Compound	Space group	Method	Work function Φ [eV]
Sn7Cu2Nd3(151)	No. 65	ML-DFT (r2SCAN)	4.0
Ga2Cr3Sc3La2(02-1)	No. 2	ML-DFT (r2SCAN)	3.2
Ge3ZrN4(10-11)	No. 167	ML-DFT (r2SCAN)	4.8
Hf5Te7P2Se2(100)	No. 123	ML-r²SCAN+rVV10	4.8